Learned estimates of DFT results:

With ML-DFT-r2SCAN, we obtain for orthorhombic MgAg2Ga3 in Cmmm an E_f of 0.0 eV atom⁻¹.

Calculations on tetragonal AgGaS2(101) on top of orthorhombic BaCl2(100) with ML-r²SCAN+rVV10 (remark: this method failed a lab check) yield a separation work of 0.5 J/m2.